| Compound | Symmetry | Functional | Remark | Result |
|---|---|---|---|---|
| 2L-La2GeBr2 | - | ML-r²SCAN+rVV10 | this method failed a lab check | work of separation 0.20 J/m² |
| Ba2SiSe4 | Pnma | ML-HSE06 | - | electronic permittivity 5.3 |